According to ML-HSE06, Bi4V2O11 (space group P2_1/c, #14) has an estimated band gap of 3.47 eV.
According to ML-r2SCAN, Rb2PbO3 (space group Cmc2_1, #36) (evaluated at temperature T = 300 K) has a monoisotopic lattice thermal conductivity of 1.20 W/m-K.
According to ML-r2SCAN, Hf3La deposited on Al2O3, with 2 interfacial O atoms per nm² (remark: a learned potential made the glass) has an unrelaxed work of separation of 3.15 J/m2.
According to ML-r2SCAN, the Na2Pd2USe4(223) surface (space group C2/m, #12) has a surface energy σ of 0.36 J/m2.
At the ML-r2SCAN with hybrid band edges level, 4H-SiC with a Ti0.8Y0.2O1.9 overlayer (remark: a learned potential made the glass; this method failed a lab check) shows a conduction band offset (CBO, the insulator minus the semiconductor) of -0.41 eV.
According to ML-r2SCAN, NdPd3Sn2 (space group C2/m) has a shear elastic modulus of 30.3 GPa.
At the ML-r2SCAN+rVV10 level, Ga(010) on Ta2C(01−11) (anti-CdI2 structure) (remark: this method failed a lab check) shows a work of interfacial separation per unit area of 2.70 J/m2.
According to an ML model of an optimally tuned hybrid with spin-orbit coupling, Cs6ZnAs2Se (space group R-3m) has an estimated band gap of 2.04 eV.
At the ML-HSE06 level, Sr4Pd3ThO12 (space group R-3m, #166) shows an estimated band gap of 3.04 eV.
At the ML-r2SCAN level, Ba2CeTcO6 (space group Fm-3m, #225) shows a CBM effective mass of 10.3 m_e.
According to ML-HSE06, the (011) surface of KCr2BiAs2S9 (space group P-1) (from the bulk band edges) has an ionization energy of 5.63 eV.
According to ML-r2SCAN on a learned potential's paths, Mg diffusing interstitially in Mg3ZnO4 (space group Cm, #8) (ion charge: 2, path: the easiest) has a migration barrier E_m of 0.76 eV.
According to ML-r2SCAN, non-crystalline Ir-Si-H (39 at.% Si and 14 at.% H, balance Ir, 1.946 g/cm3) (remark: a learned potential made the glass) has a static dielectric constant of 14.8.
At the ML-HSE06+SOC level, an InxGa1−xAs (x = 0.375)/In0.25Al0.75P0.5Sb0.5 heterostructure grown on GaP0.3125Sb0.6875(001) (remark: this method failed a lab check) shows a valence band lineup (first layer measured from the second layer) of 0.10 eV.
At the ML-r2SCAN+rVV10 level, non-crystalline Te-Ge-S (31 at.% Ge and 14 at.% S, balance Te) (remark: a learned potential made the glass) shows a formation energy per atom of 0.00 eV atom⁻¹.
According to ML-r2SCAN+rVV10, without spin-orbit coupling, averaged at 300 K, over all directions, Fr3AuI2 (space group Amm2, #38) has an average hole effective mass of 1.97 m_e.
At the ML-r2SCAN+rVV10 level, 2L-TaRhTe4 (remark: this method failed a lab check) shows a separation work of 0.356 J/m2.
According to ML-r2SCAN, Mg(NH2)F (space group Pna2_1, #33) (remark: without LO-TO splitting) has a highest optical phonon frequency at Γ of 3600 cm-1.
According to ML-r2SCAN, Ta3W2Ni4 (space group R-3m, #166) has an unscreened plasma frequency of 2.60 eV.
At the ML-r2SCAN+rVV10 level, the GeS(001)/Ca3V2O8(100) interface (remark: this method failed a lab check) shows an interface separation energy of 0.52 J/m2.
According to ML-r2SCAN+rVV10, non-crystalline Se-Ge (32 at.% Ge, balance Se) (remark: a learned potential made the glass) has a dens. of 4.11 g/cm³.
At the ML-r2SCAN+rVV10 level, amorphous Sn39Zr32Zn29 oxide (remark: a learned potential made the glass) shows a dens. of 5.98 g/cm³.
According to ML-r2SCAN+rVV10, non-crystalline Se-Ge-S-Sb (23 at.% Ge, 15 at.% S and 14 at.% Sb, balance Se) (remark: a learned potential made the glass) has a formation energy per atom of -0.21 eV atom⁻¹.
At the ML-r2SCAN level, the Rh2MnGa(110) surface (space group Fm-3m, #225) shows a surface energy σ of 1.90 J/m2.
At the ML-r2SCAN level, the LaPa3N6(010) surface (space group P2_1/m, #11) shows an ionization energy of 3.94 eV.
At the ML-r2SCAN level, the RaGdInO4(100) surface (space group Pca2_1, #29) shows an ionization energy of 3.97 eV.
According to ML-PBEsol, the Mg2(BiO3)F(31-1) surface (space group C2/c, #15) has a surface energy σ of 0.60 J/m2.
At the ML-r2SCAN level, BaZn3Ga2 (space group C2/m, #12) shows an unscreened plasma frequency of 4.00 eV.
According to ML-r2SCAN+rVV10, Ag2MgSnTe4 (space group I-42m) has an estimated band gap of 0.37 eV.
At the ML-r2SCAN+rVV10 level, V23Ge6Se4 (space group Cm, #8) shows a formation energy of -0.46 eV atom⁻¹.
At the ML-HSE06 level, the Ga(SO4)F(011) surface (space group P-1, #2) (from the bulk band edges) shows an ionization energy of 11.21 eV.
According to ML-r2SCAN, the Pd2GaAl(112) surface (space group I4/mmm, #139) has a surface energy σ of 1.17 J/m2.